Surrogate-model predictions

With surrogate HSE06, we obtain for a complex of a single Cd atom replacing Ga and the Li_Ga substitutional defect at nearest-neighbour separation in zinc-blende GaP (remark: shallow levels aren't counted) a transition level above valence band (-1/-2) of 0.55 eV.

Calculations on the 1NN complex of the P-on-O substitution with the Sn-on-Zn substitution in wurtzite ZnO with ML-predicted HSE06 (remark: shallow levels aren't counted) yield a thermodynamic +2/+1 level above the valence band of 0.36 eV.

Calculations on a complex of the Na_Hf substitutional defect and N substituting for O at nearest-neighbour separation in baddeleyite-type HfO2 with surrogate HSE06 yield a charge-neutral pair binding energy of 3.97 eV.

With ML-predicted r2SCAN, we obtain for P_Ni with a neighbouring V_Ni in NiSi2 (fluorite-type) an activation energy for migration of 2.67 eV.